# Surrogate-model predictions for materials that may not exist (not calculations)

With ML-DFT-r2SCAN, we obtain for Ge6 Mg5 Pt4 Rh4 [P1] an interband ε2 (1.5 eV) of 22.8.
Calculations on Te1 Y1 Zr1 [P4/nmm] with ML-r²SCAN+rVV10 yield an interband ε2 (1.5 eV) of 14.8.
Calculations on Ba2Hf3Bi4Pd6Au13 [Pmmn] with ML-DFT-r2SCAN yield an interband ε2 (1.5 eV) of 24.5.
Calculations on Cu2 Mg3 Y4 [Cmce] with ML-DFT-r2SCAN yield an interband ε2 (1.5 eV) of 22.4.
With ML-DFT-r2SCAN, we obtain for La2Pt3NiSi4 [P-4m2] an interband ε2 (1.5 eV) of 15.7.
Calculations on Ir4 Li1 Sn6 [I-42m] with ML-DFT-r2SCAN yield an interband ε2 (1.5 eV) of 9.3.
Calculations on V4CuAuSi2 [P-6m2] with ML-DFT-r2SCAN yield an interband ε2 (1.5 eV) of 27.3.
With ML-DFT-r2SCAN, we obtain for BaZnGe2B9 [R-3m] an interband ε2 (1.5 eV) of 9.1.
Calculations on ordered Mg0.875Zn0.125 [Fm-3m] with ML-DFT-r2SCAN yield an interband ε2 (1.5 eV) of 19.2.
With ML-DFT-r2SCAN, we obtain for Pt1 Zn5 Zr6 [Immm] an interband ε2 (1.5 eV) of 28.1.
Calculations on Ce1 Cu3 Zn1 [Imma] with ML-DFT-r2SCAN yield an interband ε2 (1.5 eV) of 25.4.
With ML-DFT-r2SCAN, we obtain for As3 Bi1 Ga9 La2 Se3 [P-31m] an interband ε2 (1.5 eV) of 5.56.